Calculated results with some random noise added

| Compound | System | Method | Remark | E<sub>b</sub> (positive if bound) for (Ba<sub>Hf</sub>-H<sub>i</sub>)<sup>•</sup> formed from Ba<sub>Hf</sub><sup>×</sup> + H<sub>i</sub><sup>•</sup> [eV] |
|---|---|---|---|---|
| m-HfO<sub>2</sub> | hydrogen–barium defect pair (H<sub>i</sub>–Ba<sub>Hf</sub>) | approximate hybrid DFT (HSE06) | the host may rearrange around Ba_Hf–H_i(+1); the host may rearrange around Ba_Hf(0) | 0.72 |